Estimated by a model fitted to DFT

Q: What does ML-predicted r2SCAN give for the interstitial Ti atom in the +4 charge state in SiC [P63mc] (4H)?
A: The long-range migration barrier is 2.43 eV.